## RuSi(110) on top of LaZn5(11-21)
ML-r2SCAN+rVV10 results
remark: this method failed a lab check
work of separation: 3.0 J/m²

## Pnma PtGe(011) on Fm-3m CaTe(100)
ML-r2SCAN+rVV10 results
remark: this method failed a lab check
work of separation: 0.7 J/m²

## Pm-3m TbMg(110) on Pna21 MgSiN2(100)
ML-r2SCAN+rVV10 results
remark: this method failed a lab check
work of separation: 2.3 J/m²

## Pm-3n V3Si(100) on Pmmn RuB2(001), fit 2
ML-r2SCAN+rVV10 results
remark: this method failed a lab check
work of separation: 5.1 J/m²